Estimates, from a fitted model

Table. ML-estimated fusion temperature [kelvins].
Mg5P, 939
PrZnIr, 1391
hexagonal KYb2 [P63/mmc], 774
Ni2YTl, 1365
TiTl2O5, 1442
I2O7, 465
Bi4BrC5F6, 677
Cs10Ce3SnCl21, 963